Machine-learning estimates, not calculations

monoclinic HfO2, Ni_{i}–N_{i} center
functional: estimated hybrid DFT (HSE06)
binding energy of the complex (N_{i}^-3 + Ni_{i}^0 → (N_{i}-Ni_{i})^-3, positive means attraction): 0.75 eV

4H-SiC, Pd_{C}–Au_{Si} center
functional: ML-predicted hybrid DFT (HSE06)
binding energy of the complex (Au_{Si}^-2 + Pd_{C}^0 → (Au_{Si}-Pd_{C})^-2, positive means attraction): 2.09 eV

corundum (Al2O3), H_{i}–Sr_{Al} center
functional: ML-predicted hybrid DFT (HSE06)
binding energy of the complex (neutral pair from neutral constituents, positive means attraction): 5.91 eV

tetragonal ZrO2, diffusion of the Ga_{Zr}-V_{Zr} complex, charge state -5
functional: surrogate DFT (r2SCAN)
migration barrier: 2.5 eV